# Output of a DFT surrogate for materials that may not exist

Q: What does ML-r2SCAN+rVV10 give for I₂Zn (Cmc2₁)?
A: The CBM effective mass is 0.52 m₀.

Task: estimate the ML-r2SCAN+U result for Ca₂Na₃O₆Pu (C2/m).
Answer: CBM effective mass 21.4 m₀

Task: estimate the ML-r2SCAN result for O₆PtSr₃Zn (R3̄c).
Answer: CBM effective mass 4.6 m₀

Q: What does ML-r2SCAN+rVV10 give for Si12H7FO3 (P-1)?
A: The CBM effective mass is 1.14 m₀.

Task: estimate the ML-r2SCAN+rVV10 result for Te24H27N3O8SZn (P1).
Answer: CBM effective mass 0.94 m₀

Task: estimate the ML-r2SCAN result for GdIrO₃ (Pnma).
Answer: CBM effective mass 2.71 m₀

Task: estimate the ML-r2SCAN+rVV10 result for AsBiI₂Sr₄ (P2/m).
Answer: CBM effective mass 0.39 m₀

Q: What does ML-r2SCAN give for C₂MgSe₆Tl₄ (C2)?
A: The CBM effective mass is 0.48 m₀.

Q: What does ML-r2SCAN give for Mo₄Nb₂O₁₇ (P1̄)?
A: The CBM effective mass is 1.20 m₀.

Task: estimate the ML-r2SCAN+U result for Rb2CaNiF6 (Fm-3m).
Answer: CBM effective mass 17.4 m₀

Q: What does ML-r2SCAN+rVV10 give for ClH₁₅N₄O₄P₁₅ (P1̄)?
A: The CBM effective mass is 7.2 m₀.

Task: estimate the ML-r2SCAN+rVV10 result for Rh2MoSe4S2 (P3m1).
Answer: CBM effective mass 0.69 m₀

Task: estimate the ML-r2SCAN+rVV10 result for BaHf₄S₁₂Sr₃ (P6₃).
Answer: CBM effective mass 0.79 m₀

Task: estimate the ML-r2SCAN, without spin-orbit coupling, over all directions result for Cu₂InPS₄ (I4̄).
Answer: CBM effective mass 0.53 m₀

Task: estimate the ML-r2SCAN+U+rVV10 result for Fr3Ga2Cl8 (Cm).
Answer: CBM effective mass 1.55 m₀

Task: estimate the ML-r2SCAN+rVV10 result for Ga₂N₄Sr₃ (C2/c).
Answer: CBM effective mass 0.260 m₀

Q: What does ML-r2SCAN give for Li₂N₂O₇·2H₂O (Cc)?
A: The CBM effective mass is 12.5 m₀.

Task: estimate the ML-r2SCAN+rVV10 result for BiCsTe₃Zn (Cmcm).
Answer: CBM effective mass 0.207 m₀

Q: What does ML-r2SCAN give for In₁₂Nb₃TaTe₁₆ (I4̄3m)?
A: The CBM effective mass is 1.73 m₀.

Q: What does ML-r2SCAN+U give for Li₄O₁₀V₅ (P1̄)?
A: The CBM effective mass is 7.3 m₀.

Q: What does ML-r2SCAN+rVV10 give for In₂Na₂S₃Se (C2)?
A: The CBM effective mass is 0.28 m₀.

Q: What does ML-r2SCAN give for B₆Ba₆O₁₈RhSc (R3̄)?
A: The CBM effective mass is 10.5 m₀.

Q: What does ML-r2SCAN+U give for Li2NiSn3O8 (R-3m)?
A: The CBM effective mass is 0.37 m₀.

Q: What does ML-r2SCAN+rVV10 give for (C₄H₈N₁₀)Br₂·2H₂O (P1̄)?
A: The CBM effective mass is 6.5 m₀.

Task: estimate the ML-r2SCAN result for Na5GaGe2 (P21/m).
Answer: CBM effective mass 0.234 m₀

Task: estimate the ML-r2SCAN result for TiSnWO7 (P21).
Answer: CBM effective mass 1.37 m₀

Task: estimate the ML-r2SCAN result for NpS₃TlY (Cmcm).
Answer: CBM effective mass 1.79 m₀

Q: What does ML-r2SCAN+rVV10 give for SrZn2Br6·6H2O (C2/m)?
A: The CBM effective mass is 0.40 m₀.

Q: What does ML-r2SCAN+rVV10 give for CCa₃Sb₂ (P6̄2m)?
A: The CBM effective mass is 0.35 m₀.

Task: estimate the ML-r2SCAN+rVV10 result for Cs₂FeSe₂ (Ibam).
Answer: CBM effective mass 4.8 m₀

Task: estimate the ML-r2SCAN+rVV10 result for H₄N₈O₃Pb₆ (C2/c).
Answer: CBM effective mass 0.63 m₀

Task: estimate the ML-r2SCAN result for CsCu₃S₂ (C2/m).
Answer: CBM effective mass 0.34 m₀